| Compound | Space group | Theory | Remark | Top optical phonon [cm-1] |
|---|---|---|---|---|
| SnOHBr | #148 | ML-r²SCAN+rVV10 | without LO-TO splitting | 3622 |
| PdLaSbO6 | #149 | ML-r2SCAN | without LO-TO splitting | 668 |
| Mn(SeO3)2 (manganese(IV) selenite) | #14 | ML-r²SCAN+U | without LO-TO splitting | 829 |
| Nb2O9Se2 | #12 | ML-r²SCAN+D4 | without LO-TO splitting | 982 |
| LaVO4 (lanthanum vanadate) | #60 | ML-r2SCAN | without LO-TO splitting | 903 |
| La2S3 (lanthanum sesquisulfide) | #9 | ML-r2SCAN | without LO-TO splitting | 291 |
| GaYSr2Te5 | #36 | ML-r²SCAN+rVV10 | without LO-TO splitting | 237 |
| Co3Li2F8 | #12 | ML-r²SCAN+U | without LO-TO splitting | 510 |
| GaAlS3 | #36 | ML-r²SCAN+rVV10 | without LO-TO splitting | 449 |
| NbCuLa2O6 | #14 | ML-r2SCAN | without LO-TO splitting | 701 |
| Ca2SrO3 | #71 | ML-PBE0 | without LO-TO splitting | 433 |
| SrAl2P2 | P63/mmc | ML-r2SCAN | without LO-TO splitting | 429 |
| CdCu2SiS4 | #2 | ML-r²SCAN+rVV10 | without LO-TO splitting | 533 |
| BiTlP2S7 | #14 | ML-r2SCAN | without LO-TO splitting | 615 |
| MnSrSO6 | #10 | ML-r2SCAN | without LO-TO splitting | 985 |
| Ti3Sr4O10 | #42 | ML-r2SCAN | without LO-TO splitting | 737 |